Q: What does ML-HSE06 give for TlBSe4 (C2/c)?
A: The estimated Eg is 1.77 eV.

Q: What does ML-r²SCAN+U and HSE06 give for Ba2FeScO5 (P3m1, trigonal)?
A: The clamped-ion dielectric permittivity ε(∞) is 4.06.

Task: estimate the ML-RPBE result for YbAuCd(001) surface (Pnma, orthorhombic).
Answer: E_ads(H) from RPBE -0.09 eV

Task: estimate the ML-r²SCAN+rVV10 result for a dilute Al solute in Bi (R-3m).
Answer: E_sol relative to the pure solute element 0.83 eV

Task: estimate the ML-r²SCAN+rVV10 result for Cu3Au-type NbIr3 (111) deposited on chalcopyrite-type CuPN2 (100) (remark: this method failed a lab check).
Answer: work of separation W_sep 3.14 J/m²

Q: What does ML-r²SCAN+rVV10 give for amorphous Al44Ni33Ti23 oxide (remark: a learned potential made the glass)?
A: The E is 132 GPa.

Q: What does ML-HSE06+SOC give for the interface of InAsP (P fraction 0.75) with InGaSb (In fraction 0.0625) on InP(001) (remark: this method failed a lab check)?
A: The electron barrier from InAs0.25P0.75 into In0.0625Ga0.9375Sb is 0.61 eV.

Q: What does ML-r²SCAN+rVV10 give for amorphous P51Zr36Y13 oxide (remark: a learned potential made the glass)?
A: The mass density is 3.79 g/cm3.